formula	functional	remark	wetting angle [°]
bismuth (0001)/palladium silicide (11$\bar{2}$1) (Fe2P structure) interface	ML-r²SCAN+rVV10	this method failed a lab check	0
magnesium (0001)/calcium fluoride (111) (fluorite structure) interface	ML-r²SCAN+rVV10	this method failed a lab check	122
rhodium (001)/B-terminated ditantalum boride (001) (CuAl2 structure) interface	ML-r²SCAN+rVV10	this method failed a lab check	27
Sr(111) on B2O3(01−11) (trigonal boria structure)	ML-r²SCAN+rVV10	this method failed a lab check	61